Crystal & Space group & Case & Functional & Work function φ [eV] \\
\hline
cubic Fe3 Mg5 Pu6 Si7 & P4332, cubic & (110) facet & ML-r2SCAN meta-GGA & 3.34 \\
hexagonal Bi3 Sn5 Zn3 & P63mc, hexagonal & (21-30) facet & ML-r²SCAN+rVV10 & 4.29 \\